# Estimates from a network trained on simulations for real and hypothetical materials (not calculations)

Compound; Space group; System; Method; Remark; Result
Li₄CaLa₄Mg₃Si₄O₁₆F₈; P1, #1; -; ML-HSE; -; predicted band gap 6.56 eV
orthorhombic Ni₂Si(101)/trigonal SrZn₂As₂(0001) interface; -; -; ML-r2SCAN+rVV10; this method failed a lab check; work of separation 1.80 J/m²
cubic Bi₄Si₃O₁₂(110) covered by hexagonal WN(0001); -; -; ML-r2SCAN+rVV10 with HSE06 band edges; this method failed a lab check; electron barrier 2.23 eV
RhBO₃ (10-14); R-3c, #167; -; ML-r2SCAN+U+rVV10; -; ionization potential 6.49 eV
Ni₃Fe₄(AsO₄)₆ (010); P-1, #2; from the bulk band edges; ML-r2SCAN+U; -; ionization potential 7.63 eV
Ni(111) on Si-ended RuSi(111) (caesium chloride structure); -; -; ML-r2SCAN+rVV10; this method failed a lab check; work of separation 3.70 J/m²
(Ti,B)Ox-inserted amorphous SiO₂/HfO₂ (inserted cations: 75% Ti, 25% B); -; -; ML-r²SCAN; "a learned potential made the glass; this method failed a lab check; the HfO2 is largely crystalline"; threshold shift -0.097 V
cubic Li₂S(111)/rhombohedral KLaO₂(0001) interface, fit 4; -; -; ML-r2SCAN+rVV10; this method failed a lab check; work of separation 0.31 J/m²
MgTa₃Co₃Rh₃O₁₆; C222₁, #20; -; an ML model of an optimally tuned hybrid with spin-orbit coupling; -; predicted band gap 2.85 eV
C12OBr10; P-1; (10-1) surface, from the bulk band edges; ML-r2SCAN+rVV10; -; ionization potential 5.97 eV
Ba₅Cr₄; C2/m, #12; -; ML-r²SCAN; -; formation energy 0.21 eV per atom
orthorhombic CdP₂ (110); -; from the bulk band edges; ML-r²SCAN; -; ionization potential 4.88 eV
(Ca,Ta)Ox-inserted amorphous SiO₂/HfO₂ (inserted cations: 75% Ca, 25% Ta); -; -; ML-r²SCAN; "a learned potential made the glass; this method failed a lab check; the HfO2 is largely crystalline"; threshold shift -0.703 V
bilayer of HfS₂; -; -; ML-r2SCAN+rVV10; this method failed a lab check; work of separation 0.273 J/m²
Y16Mo7UO48; Cm; -; ML-HSE; -; predicted band gap 3.28 eV
SnPd₂Ga; R-3m, #166; -; ML-r²SCAN; -; plasma frequency 6.84 eV